Surrogate-model predictions

## monoclinic HfO2 (P21/c), Lu on Hf's site next to Na on Hf's site
ML-predicted HSE results
remark: shallow levels aren't counted
transition level above valence band (+1/0): 0.5 eV

## 4H-CSi (P6_3mc), As-vacancy pair (As_C–V_Si)
ML-estimated HSE results
remark: shallow levels aren't counted
transition level above valence band (-2/-3): 2.96 eV